These calculated values have been blurred a little, so none is exact

The Y-on-Hf substitution adjacent to the Cu interstitial in monoclinic HfO2 (space group P21/c) was studied in approximate HSE06, where its binding energy at E_F = the conduction band's bottom equals 0.16 eV.

N in place of one C atom paired with a N_C substitution in 4H-SiC was studied in approximate HSE06, where its Fermi-level-dependent binding energy at mid-gap equals -0.8 eV.

Within approximate HSE06, a Ge atom occupying a Si site paired with N replacing a Si atom in diamond cubic Si (space group Fd-3m) is found to have a charge-neutral pair binding energy of 0.17 eV.

Within approximate HSE06, a nearest-neighbor pair of Zn in place of one Al atom and Si replacing an Al atom in alpha-Al2O3 (space group R-3c) is found to have a pair binding energy (Si_Al(+1) + Zn_Al(+1) → Si_Al–Zn_Al(+2)) of 0.18 eV.

Within approximate HSE06, a complex of In at a Ga site and Zn at a Ga site in beta-Ga2O3 (space group C2/m) is found to have a binding energy for all-neutral constituents of 0.31 eV.

A complex of the Cd_Ga substitutional defect and Be at an interstitial site at nearest-neighbour separation in wurtzite GaN was studied in approximate HSE06, where its binding energy at E_F = the valence band's top equals 1.39 eV.

Within approximate HSE06, Al on Zr's site next to Sr on Zr's site in monoclinic ZrO2 (space group P21/c) is found to have a binding energy (positive if they attract) (Fermi level at the conduction band's bottom) of 0.23 eV.